| compound | space group | system | method | remark | result |
|---|---|---|---|---|---|
| bilayer ReCoTeO6 | - | - | ML-r2SCAN+rVV10 | this method failed a lab check | separation work 0.530 J/m2 |
| (21-31) rhombohedral Rb<sub>3</sub>CaCeP<sub>5</sub> surface | R3m | from the bulk band edges | ML-r2SCAN+rVV10 | - | valence band maximum below the vacuum level 2.84 eV |
| amorphous Ga22Sb5Te73 | - | - | ML-r2SCAN+D3 | a learned potential made the glass | formation energy per atom (ΔE<sub>f</sub>) -0.11 eV atom⁻¹ |
| α-W (111)/cuprite Cu<sub>2</sub>O (110) interface | - | - | ML-r2SCAN+rVV10 | this method failed a lab check | interface separation energy 3.86 J/m2 |